Surrogate-model predictions

film of Tl(0001) on TaB(111) by estimated r2SCAN+rVV10 (remark: this method has passed no lab check, and failed one on pairs that react) → work of separation 1.69 J/m²
cubic MgAu(100)/tetragonal TiAl(101) stack by estimated r2SCAN+rVV10 → work of separation 2.74 J/m²
cubic perovskite KTaO3(100)/B1 KF(100) stack by estimated r2SCAN+rVV10 → work of separation 0.33 J/m²
film of In(101) on NbN(110) by estimated r2SCAN+rVV10 (remark: this method has passed no lab check, and failed one on pairs that react) → work of separation 2.09 J/m²
tetragonal MoSi2(101)/rock-salt ThGe(100) stack by estimated r2SCAN+rVV10 → work of separation 2.48 J/m²
I41/amd Sn(100) on Cmcm NaAlF4(010) by estimated r2SCAN+rVV10 (remark: this method failed a lab check: work of separation) → work of separation 0.21 J/m²
orthorhombic Pd3Te2(010)/body-centered cubic W(111) stack by estimated r2SCAN+rVV10 → work of separation 3.7 J/m²
cubic Laves phase MgCu2(110)/cubic ZrN(100) stack by estimated r2SCAN+rVV10 → work of separation 2.2 J/m²
trigonal Li2CeP2(0001)/monoclinic As2Te3(001) stack by estimated r2SCAN+rVV10 → work of separation 0.45 J/m²
β-BeO2H2(001)/orthorhombic Ba2PdF6(100) stack by estimated r2SCAN+rVV10 → work of separation 1.61 J/m²
P63/mmc VP(10-10) on Fm-3m Pb(100) by estimated r2SCAN+rVV10 → work of separation 1.08 J/m²
cubic LaNi2(111)/tetragonal Ta3B2(110) stack by estimated r2SCAN+rVV10 → work of separation 3.5 J/m²
film of Au(111) on Ta2C(0001) by estimated r2SCAN+rVV10 (remark: this method has passed no lab check, and failed one on pairs that react) → work of separation 4.14 J/m²
Pmmn CuTe(001) on P-3m1 MgBr2(0001) by estimated r2SCAN+rVV10 (remark: this method failed a lab check: work of separation) → work of separation 0.21 J/m²
cubic TmAu(110)/orthorhombic RuP2(001) stack by estimated r2SCAN+rVV10 (remark: this method failed a lab check: work of separation) → work of separation 3.09 J/m²
Fd-3m LaRh2(110) on P-4m2 AlGaAs2(112) [zincblende (110)] by estimated r2SCAN+rVV10 (remark: this method failed a lab check: work of separation) → work of separation 2.43 J/m²
NaCl-type TmN(100)/cubic Rb2SnCl6(100) stack by estimated r2SCAN+rVV10 → work of separation 0.25 J/m²
cubic HfRu(110)/cubic Ir(110) stack by estimated r2SCAN+rVV10 → work of separation 5.68 J/m²
C2/m CuAl(10-1) on Pm-3m TmTl(110) by estimated r2SCAN+rVV10 → work of separation 2.25 J/m²
α-Tl(0001)/cubic LuRh2(111) stack by estimated r2SCAN+rVV10 → work of separation 2.28 J/m²
cementite-type Cr3C(001)/cubic CeO2(111) stack by estimated r2SCAN+rVV10 (remark: this method failed a lab check: work of separation) → work of separation 3.04 J/m²
Fm-3m SrO(100) on P6322 BaAl2O4(0001) by estimated r2SCAN+rVV10 → work of separation 1.56 J/m²
tetragonal BaZrN2(001)/cubic GeTe(100) stack by estimated r2SCAN+rVV10 → work of separation 0.69 J/m²
pyrite CuS2(110)/orthorhombic Sc2Te3(001) stack by estimated r2SCAN+rVV10 (remark: this method failed a lab check: work of separation) → work of separation 0.95 J/m²
cubic RhSi(110)/orthorhombic perovskite NdScO3(100) stack by estimated r2SCAN+rVV10 (remark: this method failed a lab check: work of separation) → work of separation 1.55 J/m²
tetragonal Ta2Ni(110)/hexagonal CdSe(0001)A stack by estimated r2SCAN+rVV10 (remark: this method failed a lab check: work of separation) → work of separation 2.76 J/m²
orthorhombic Cr3C2(001)/tetragonal AgGaSe2(101) stack by estimated r2SCAN+rVV10 (remark: this method failed a lab check: work of separation) → work of separation 2.26 J/m²
cubic PtAl(110)/orthorhombic ScGe2(010) stack by estimated r2SCAN+rVV10 → work of separation 3.12 J/m²
hexagonal Re(0001)/Mn5Si3-type Y5Si3(0001) stack by estimated r2SCAN+rVV10 → work of separation 3.56 J/m²
trigonal NiTe2(0001)/rhombohedral NaErS2(10-11) stack by estimated r2SCAN+rVV10 (remark: this method failed a lab check: work of separation) → work of separation 0.41 J/m²
Pbam Ru5Si3(010) on Pm-3m ScPt3(100) by estimated r2SCAN+rVV10 → work of separation 4.05 J/m²
rhombohedral NiS(11-20)/rhombohedral Y2C(0001) stack by estimated r2SCAN+rVV10 → work of separation 3.41 J/m²